Machine-learning estimates, not calculations

formula, method, remark, ideal work of separation (W_sep) [J/m^2]
I41/amd Sn(100) on Pm-3m RuAl(100), ML-r²SCAN+rVV10, -, 4.44
NbSb₂(101̄)/Ta(110) junction, ML-r²SCAN+rVV10, -, 2.57
Ag₂SiO₃(010)/RuSb₂(110) junction, ML-r²SCAN+rVV10, -, 1.36
Fm-3m Cu(100) on P63/mmc CuScO2(11-20), ML-r²SCAN+rVV10, this method failed a lab check: work of separation, 1.27